Machine-learning estimates, not calculations

Ta$_2$Si(101) [I4/mcm]/TmAu(110) [Pm$\bar{3}$m] by ML-predicted r²SCAN+rVV10 → W$_{sep}$ 2.97 J/m2
Cu(110) [Fm$\bar{3}$m]/ZrO$_2$(110) [Pca2$_1$] by ML-predicted r²SCAN+rVV10 (remark: this method failed a lab check: work of separation) → W$_{sep}$ 1.87 J/m2
Pnma Co2Si(001) on Im-3m V(110) by ML-predicted r²SCAN+rVV10 → W$_{sep}$ 5.38 J/m2
Be(0001) [P6$_3$/mmc]/Cs(100) [Im$\bar{3}$m] by ML-predicted r²SCAN+rVV10 → W$_{sep}$ 0.89 J/m2
LaCd(100) [Pm$\bar{3}$m]/Nb$_5$Ge$_3$(110) [I4/mcm] by ML-predicted r²SCAN+rVV10 → W$_{sep}$ 2.67 J/m2
FeNi$_3$(100) [Pm$\bar{3}$m]/Cs$_2$TeCl$_6$(100) [Fm$\bar{3}$m] by ML-predicted r²SCAN+rVV10 (remark: this method failed a lab check: work of separation) → W$_{sep}$ 0.43 J/m2
Ti$_3$Ge(110) [I$\bar{4}$]/Ti$_2$GaN(0001) [P6$_3$/mmc] by ML-predicted r²SCAN+rVV10 → W$_{sep}$ 3.95 J/m2
Ba(110) deposited on YB-terminated aluminium diboride-type YB$_2$(11$\bar{2}$1) by ML-predicted r²SCAN+rVV10 (remark: this method has passed no lab check, and failed one on pairs that react) → W$_{sep}$ 1.72 J/m2
NiGe(011) [Pnma]/Pt(100) [Fm$\bar{3}$m] by ML-predicted r²SCAN+rVV10 → W$_{sep}$ 3.62 J/m2
P-62m Pt2Ge(10-10) on Fm-3m Rh(110) by ML-predicted r²SCAN+rVV10 → W$_{sep}$ 4.08 J/m2
Be(0001) deposited on berlinite-type AlPO$_4$(10$\bar{1}$2) by ML-predicted r²SCAN+rVV10 (remark: this method failed a lab check: a work of adhesion's change between two substrates) → W$_{sep}$ 0.53 J/m2
Ti(0001) deposited on fluorite-type NiSi$_2$(110) by ML-predicted r²SCAN+rVV10 (remark: this method has passed no lab check, and failed one on pairs that react) → W$_{sep}$ 4.28 J/m2